Eu2TmAg16As9 (Fm-3m) was studied in ML-r²SCAN, where its R(633 nm) equals 42.9 %.
LaPt2Zn (R-3m) was studied in ML-r²SCAN, where its R(633 nm) equals 55.3 %.
TiZrC2 (P4/mmm) was studied in ML-r²SCAN, where its R(633 nm) equals 46.6 %.
Sc6MnAuPt2 (R3) was studied in ML-r²SCAN, where its R(633 nm) equals 51.3 %.
Within ML-r²SCAN, Mg4GaSn (P4/mmm) is found to have a R(633 nm) of 40.9 %.
Zr4MgC2S (P-6m2) was studied in ML-r²SCAN, where its R(633 nm) equals 44.1 %.
Within ML-r²SCAN, La3Al4Si5Rh4 (I-42m) is found to have a R(633 nm) of 49.5 %.
Within ML-r²SCAN, Zr3Zn2Al4 (C2/m) is found to have a R(633 nm) of 48.9 %.
CaOB3 (P21/m) was studied in ML-r²SCAN, where its R(633 nm) equals 32.5 %.
Ti3ScN (Pm-3m) was studied in ML-r²SCAN, where its R(633 nm) equals 47.8 %.
SeGaIn2 (Cmcm) was studied in ML-r²SCAN, where its R(633 nm) equals 57.7 %.
Hf2ZrAl9Pd3 (Pca21) was studied in ML-r²SCAN, where its R(633 nm) equals 56.3 %.
YTm3Al2Si2Rh4 (Amm2) was studied in ML-r²SCAN, where its R(633 nm) equals 50.8 %.
Within ML-r²SCAN, HoIr2B2 (I4/mmm) is found to have a R(633 nm) of 42.4 %.
PrYPtCu (Amm2) was studied in ML-r²SCAN, where its R(633 nm) equals 52.9 %.
Within ML-r²SCAN, AlTa2Nb5 (I4/mmm) is found to have a R(633 nm) of 63.7 %.
BaTcSb2 (Cmcm) was studied in ML-r²SCAN+rVV10, where its R(633 nm) equals 43.3 %.
Ni3O4 (R-3m) was studied in ML-r²SCAN, where its R(633 nm) equals 36.2 %.
Within ML-r²SCAN, ZrTi2Pd3 (P-1) is found to have a R(633 nm) of 56.6 %.
Within ML-r²SCAN, Sr2Mg2Au (C2/m) is found to have a R(633 nm) of 68.1 %.
Within ML-r²SCAN+rVV10, Y2AlP (R-3m) is found to have a R(633 nm) of 41.6 %.
Within ML-r²SCAN, Ni2ReGa2 (P4/mbm) is found to have a R(633 nm) of 54.1 %.
Ca2Pt2BTb3 (Cm) was studied in ML-r²SCAN, where its R(633 nm) equals 52.6 %.
Within ML-r²SCAN, Ca2TaIr3 (R-3m) is found to have a R(633 nm) of 56.6 %.